Estimated by a model fitted to DFT

{"formula": "monoclinic gallium(III) oxide", "case": "defect pair of a Cu-for-Ga substitution and a Zr-for-Ga substitution", "xc": "ML-HSE", "binding energy (Cu_Ga′ + Zr_Ga^• ⇌ (Cu_Ga–Zr_Ga)^×, energy cost of separating the pair) [eV]": 0.59}
{"formula": "sapphire (aluminum oxide)", "case": "defect pair of a Nb-for-Al substitution and a vacant Al site", "xc": "surrogate HSE", "binding energy (Nb_Al^× + Va_Al′′′ ⇌ (Nb_Al–Va_Al)′′′, energy cost of separating the pair) [eV]": 0.47}
{"formula": "4H-silicon carbide", "case": "defect pair of a Ge-for-C substitution and a Sc-for-Si substitution", "xc": "ML-predicted HSE", "binding energy (Ge_C^× + Sc_Si′ ⇌ (Ge_C–Sc_Si)′, energy cost of separating the pair) [eV]": -0.27}
{"formula": "bixbyite indium(III) oxide", "sg": "No. 206", "case": "defect pair of a Mo-for-In substitution and an interstitial Ni atom", "xc": "ML-estimated HSE", "binding energy (Fermi level at the host's own trapped hole's level, energy cost of separating the pair) [eV]": -3.02}
{"formula": "α-quartz silica", "case": "defect pair of an I-for-O substitution and a Mg-for-Si substitution", "xc": "estimated HSE", "binding energy (I_O^• + Mg_Si^• ⇌ (I_O–Mg_Si)^••, energy cost of separating the pair) [eV]": 4.62}
{"formula": "diamond-cubic germanium", "sg": "No. 227", "case": "defect pair of substitutional Ti and substitutional Ti", "xc": "ML-predicted HSE", "binding energy (Ti_Ge^× + Ti_Ge^× ⇌ (Ti_Ge–Ti_Ge)^×, energy cost of separating the pair) [eV]": 0.05}
{"formula": "zirconium silicate", "sg": "No. 141", "case": "defect pair of a W-for-Zr substitution and an interstitial N atom", "xc": "estimated HSE", "binding energy (W_Zr^•• + N_i^• ⇌ (W_Zr–N_i)^•••, energy cost of separating the pair) [eV]": -0.34}
{"formula": "monoclinic HfO2", "sg": "P21/c", "case": "Cu on Hf's site next to S on O's site", "xc": "estimated HSE", "binding energy (neutral pair from neutral constituents, energy cost of separating the pair) [eV]": 4.15}
{"formula": "IGZO", "sg": "No. 10", "case": "defect pair of a Ba-for-Ga substitution and a Hf-for-Ga substitution, chemically ordered alloy", "xc": "ML-predicted HSE", "binding energy (Ba_Ga^× + Hf_Ga^• ⇌ (Ba_Ga–Hf_Ga)^•, energy cost of separating the pair) [eV]": 0.29}
{"formula": "monoclinic ZrO2", "sg": "P21/c", "case": "P on O's site next to a vacancy of Zr", "xc": "ML-predicted HSE", "binding energy (P_O^••••• + Va_Zr′′ ⇌ (P_O–Va_Zr)^•••, energy cost of separating the pair) [eV]": 7.89}
{"formula": "wurtzite gallium nitride", "case": "defect pair of an interstitial Be atom and an interstitial H atom", "xc": "ML-predicted HSE", "binding energy (Be_i^•• + H_i^• ⇌ (Be_i–H_i)^•••, energy cost of separating the pair) [eV]": -0.73}
{"formula": "hexagonal boron nitride", "case": "defect pair of an Al-for-B substitution and an In-for-B substitution", "xc": "ML-HSE", "binding energy (Al_B^× + In_B^× ⇌ (Al_B–In_B)^×, energy cost of separating the pair) [eV]": 0.05}